ML-r2SCAN with HSE06 band edges gives Cl on the O site in Mg3ZnO4 [P-43m] (at the chemical potential limit most favorable to the defect) (remark: further charges may be stable) an E_form (EF at midgap) of 0.29 eV. an ML model of the study of a defect (r2SCAN, against HSE06's band edges) predicts that Co on the B site in AgBO2 [Cc] (remark: further charges may be stable) has a defect formation energy at mid-gap under the most favorable growth conditions of 0.84 eV. ML-r2SCAN with HSE06 band edges predicts that a vanadium-site vacancy in Ca2V2O7 [P21/c] (at the chemical potential limit most favorable to the defect) (remark: further charges may be stable) has an E_form (EF at midgap) of 5.16 eV. ML-r2SCAN with HSE06 band edges gives Ge on Sr's site in Sr2GeO4 [I4/mmm] (in the growth that favours it most) (remark: further charges may be stable) an E_form (EF at midgap) of 2.66 eV. an ML model of the study of a defect (r2SCAN+rVV10, against HSE06's band edges) predicts that interstitial Ag in ZnS [P63mc] (remark: further charges may be stable) has a defect formation energy at mid-gap under the most favorable growth conditions of 2.06 eV. ML-r2SCAN+rVV10 with HSE06 band edges predicts that a Ca-site vacancy in MgHgCa2S4 [Pm] (at the chemical potential limit most favorable to the defect) (remark: further charges may be stable) has an E_form (EF at midgap) of 1.55 eV. ML-r2SCAN with HSE06 band edges predicts that Mn at an interstitial site in Cs2CaNb2O7 [Pnnm] (at the chemical potential limit most favorable to the defect) (remark: further charges may be stable) has an E_form (EF at midgap) of -0.48 eV. ML-r2SCAN with HSE06 band edges gives C on O's site in Li2Ti6O13 [C2/m] (in the growth that favours it most) (remark: further charges may be stable) an E_form (EF at midgap) of 2.44 eV. ML-r2SCAN+rVV10 with HSE06 band edges gives Nb on the Mo site in MoTe2 [R3m] (at the chemical potential limit most favorable to the defect) (remark: further charges may be stable) an E_form (EF at midgap) of -0.25 eV. ML-r2SCAN with HSE06 band edges gives Hf on the Bi site in BiB3O6 [P21/c] (at the chemical potential limit most favorable to the defect) (remark: further charges may be stable) an E_form (EF at midgap) of 1.18 eV. ML-r2SCAN with HSE06 band edges predicts that As on the Si site in Ag2BeSiSe4 [I-4] (at the chemical potential limit most favorable to the defect) (remark: further charges may be stable) has an E_form (EF at midgap) of 1.02 eV. ML-r2SCAN+rVV10 with HSE06 band edges predicts that Ge on the As site in In2AsP [R3m] (at the chemical potential limit most favorable to the defect) (remark: further charges may be stable) has an E_form (EF at midgap) of 0.83 eV. ML-r2SCAN with HSE06 band edges predicts that a Li-site vacancy in Li2TiN2 [P-3m1] (at the chemical potential limit most favorable to the defect) (remark: further charges may be stable) has an E_form (EF at midgap) of 0.35 eV. ML-r2SCAN with HSE06 band edges predicts that N on Sb's site in Ti2FePtSb2 [I-42d] (in the growth that favours it most) (remark: further charges may be stable) has an E_form (EF at midgap) of 5.98 eV. ML-r2SCAN with HSE06 band edges gives a Ba-on-Se antisite in Ba2TeSe5 [Pmmn] (at the chemical potential limit most favorable to the defect) (remark: further charges may be stable) an E_form (EF at midgap) of 2.65 eV. ML-r2SCAN with HSE06 band edges gives a native In interstitial in Cs3InSb2 [C2/m] (at the chemical potential limit most favorable to the defect) (remark: further charges may be stable) an E_form (EF at midgap) of 1.14 eV.